Estimates for ideal, clean interfaces

{"formula": "I-42d ZnGeAs2(110) on F-43m ScAuSn(110)", "xc": "ML-predicted r2SCAN+rVV10", "work of separation [J/m^2]": 1.6}
{"formula": "titanium aluminide (101)/MgBe2N2(0001)", "xc": "ML-predicted r2SCAN+rVV10", "remark": "this method failed a lab check: work of separation", "work of separation [J/m^2]": 2.09}
{"formula": "I4/mcm TlInSe2(100) on P21/c GeS2(001)", "xc": "ML-predicted r2SCAN+rVV10", "work of separation [J/m^2]": 0.19}
{"formula": "I41/amd Sn(110) on Pm-3m ZrIr3(111)", "xc": "ML-predicted r2SCAN+rVV10", "work of separation [J/m^2]": 3.21}
{"formula": "dimolybdenum carbide (010)/YbIn(110)", "xc": "ML-predicted r2SCAN+rVV10", "work of separation [J/m^2]": 3.16}
{"formula": "Ni3Ge(110)/zirconium(10-10)", "xc": "ML-predicted r2SCAN+rVV10", "work of separation [J/m^2]": 5.06}
{"formula": "iron(110)/zirconium tritelluride (001)", "xc": "ML-predicted r2SCAN+rVV10", "work of separation [J/m^2]": 1.67}
{"formula": "Hf3Ge2(111)/magnesium germanium phosphide (110)", "xc": "ML-predicted r2SCAN+rVV10", "remark": "this method failed a lab check: work of separation", "work of separation [J/m^2]": 2.8}